crystal  symmetry  method  wavelength of the reflectance dip [nm]
monoclinic Y3Cu2Al4  C2/m  ML-DFT (r2SCAN)  438
monoclinic Mg6Sn5  C2/m  ML-DFT (r2SCAN)  587
Ti4NbTe6S3  C2  ML-r2SCAN+rVV10  527
cubic Ho6Mg23C  F-43m  ML-DFT (r2SCAN)  582
orthorhombic TiRu3Ga3  Cmcm  ML-DFT (r2SCAN)  510
tetragonal La6Mg12Sc9In2Ga3Ag6  P4mm  ML-DFT (r2SCAN)  457
Li6Hf3Al15Rh6Au2  I4/mmm  ML-DFT (r2SCAN)  483
orthorhombic SrMgLiBi2  Imm2  ML-DFT (r2SCAN)  588
tetragonal Sn5AsSe4  I4/mmm  ML-r2SCAN+rVV10  460
cubic Sr2Mn3Al3Pt2  F-43m  ML-DFT (r2SCAN)  512
Dy4ZrAl15  R-3m  ML-DFT (r2SCAN)  600
orthorhombic Y2ScB6  Pbam  ML-DFT (r2SCAN)  564
monoclinic Ca3Cu4Zn2  C2/m  ML-DFT (r2SCAN)  576
NbPd2Mg2  C2/m  ML-DFT (r2SCAN)  458
tetragonal TiRu2Si2  I4/mmm  ML-DFT (r2SCAN)  538
SrPdBi  Pnma  ML-r2SCAN+rVV10  681